Machine-learning estimates, not calculations

F-43m AlSb(100)/Pm-3m CsBr(100) by estimated r2SCAN+rVV10 -> work of separation (WoS) 0.93 J/m^2
P4_2/mnm IrO2(100)/Im-3m Ir3Ge7(110) by estimated r2SCAN+rVV10 -> work of separation (WoS) 2.36 J/m^2
I4/mcm CuAl2(211)/F-43m SiC(100) by estimated r2SCAN+rVV10 (remark: this method failed a lab check: work of separation) -> work of separation (WoS) 4.18 J/m^2
I4/mmm Sr4P2O(001)/Pnma SrCaGe(100) by estimated r2SCAN+rVV10 -> work of separation (WoS) 1.16 J/m^2
Nb-ended NbB2(0001) (aluminium diboride structure) with a Ba(110) overlayer by estimated r2SCAN+rVV10 (remark: this method has passed no lab check, and failed one on pairs that react) -> interfacial cleavage energy 1.82 J/m^2
Cmce Ga(001)/I4_1/a SrZnF4(001) by estimated r2SCAN+rVV10 (remark: this method failed a lab check: work of separation) -> work of separation (WoS) 0.4 J/m^2
PtCoO2(01−12) (delafossite structure) with a Hf(0001) overlayer by estimated r2SCAN+rVV10 (remark: this method has passed no lab check, and failed one on pairs that react) -> interfacial cleavage energy 4.46 J/m^2
F-43m BeTe(110)/P3_121 BeF2(10-11) by estimated r2SCAN+rVV10 -> work of separation (WoS) 0.44 J/m^2
I4/m Nb5Se4(100) on I-42d CuInSe2(110) by estimated r2SCAN+rVV10 (remark: this method failed a lab check: work of separation) -> work of separation (WoS) 0.38 J/m^2
Pm-3m ZrIr3(110)/P6_3/mmc InGaO3(11-20) by estimated r2SCAN+rVV10 (remark: this method failed a lab check: work of separation) -> work of separation (WoS) 2.58 J/m^2
I4/mcm TiSb2(112)/Fm-3m Ni(111) by estimated r2SCAN+rVV10 -> work of separation (WoS) 2.86 J/m^2
P63/mmc Nd(0001) on Fm-3m LuN(100) by estimated r2SCAN+rVV10 (remark: this method failed a lab check: work of separation) -> work of separation (WoS) 1.61 J/m^2
Pnma BaCu2S2(001)/I-42d AgGaTe2(110) by estimated r2SCAN+rVV10 -> work of separation (WoS) 0.8 J/m^2
Fm-3m VH2(111) on I4/mmm Bi2O2Te(101) by estimated r2SCAN+rVV10 (remark: this method failed a lab check: work of separation) -> work of separation (WoS) 0.65 J/m^2
Imma BaAg2(011)/Pnma Nb2C(201) by estimated r2SCAN+rVV10 -> work of separation (WoS) 1.91 J/m^2
Fm-3m ZrB12(110)/P4/mmm TlAlF4(001) by estimated r2SCAN+rVV10 (remark: this method failed a lab check: work of separation) -> work of separation (WoS) 0.58 J/m^2
Hf-ended HfB2(0001) (aluminium diboride structure) with a Tl(0001) overlayer by estimated r2SCAN+rVV10 (remark: this method has passed no lab check, and failed one on pairs that react) -> interfacial cleavage energy 2.36 J/m^2
Im-3m Fe(110) on Ia-3 AgSbF6(110) by estimated r2SCAN+rVV10 (remark: this method failed a lab check: work of separation) -> work of separation (WoS) 1.16 J/m^2
Pm-3m TiIr3(100)/P-6m2 WC(11-20) by estimated r2SCAN+rVV10 -> work of separation (WoS) 5.15 J/m^2
P6/mmm YSi2(10-10)/R-3m Bi(0001) by estimated r2SCAN+rVV10 -> work of separation (WoS) 0.59 J/m^2
I4_1/amd YSi2(001)/Pbcn Rh2S3(100) by estimated r2SCAN+rVV10 (remark: this method failed a lab check: work of separation) -> work of separation (WoS) 1.82 J/m^2
Im-3m W(110)/F-43m InAs(100) by estimated r2SCAN+rVV10 (remark: this method failed a lab check: work of separation) -> work of separation (WoS) 2.82 J/m^2
I4/mcm Hf2Si(101)/Fm-3m Ir(100) by estimated r2SCAN+rVV10 -> work of separation (WoS) 5.44 J/m^2
Fm-3m Au(110)/Cmcm ZrSi2(021) by estimated r2SCAN+rVV10 -> work of separation (WoS) 2.6 J/m^2